# Approximate values from a learned model for real and hypothetical materials (not calculations)

With an ML model of the study of a defect (r2SCAN, against HSE06's band edges), we obtain for interstitial In in ScBr3 (Pnma) (remark: further charges may be stable) an E_form (mid-gap Fermi level, growth conditions favoring the defect) of 0.74 eV.